Surrogate-model predictions

estimated r²SCAN+rVV10 run on AgLaOS(001) on a Pb2ZrTiO6(100) [perovskite (110)] substrate finished: work of separation W_sep = 0.97 J m-2
estimated r²SCAN+rVV10 run on ZnTe(110) on a Sc2S3(001) substrate finished: work of separation W_sep = 0.31 J m-2